monoclinic InTi$_{7}$Si$_{8}$O$_{28}$ in C2
functional: ML-r²SCAN+U+rVV10
formation energy: -3.08 eV per atom